Rough figures, taken from calculations and perturbed at random.

Property: energy difference, interfacial interstitial minus principal interface site; system: interstitial fluorine at the interface of Si0.75Ge0.25 grown on (001)-oriented silicon (1.69×10¹⁴ per cm²) (remark: the alloy is an ordered stand-in); approximate DFT (r2SCAN) value: about 0.02 eV.
With approximate r2SCAN+rVV10 with HSE06 band edges, the n-type Schottky barrier height for a TaNi2(001)/CaMg2N2(0001) Schottky contact (remark: this method failed a lab check: a barrier's change between two metals on one substrate) is 1.76 eV.
Method: approximate DFT (r2SCAN); property: lowest total energy found for defects 4.28 Å apart minus that of the nearest pair in the 0 charge state; structure: a C–W defect pair (C_O–W_Hf) in monoclinic HfO2 (remark: C_O–W_Hf can rearrange into a lower defect); value: about 3.6 eV.
For the (0/-) charge transition level above the VBM for Sr on Hf's site next to interstitial F in monoclinic HfO2 (P21/c) (remark: Sr_Hf–F_i(0) can rearrange into a lower defect; the host may rearrange around Sr_Hf–F_i(0); Sr_Hf–F_i(-1) can rearrange into a lower defect; the host may rearrange around Sr_Hf–F_i(-1); Sr_Hf–F_i can rearrange into a lower defect), the approximate hybrid DFT (HSE06) value is about 0.64 eV.
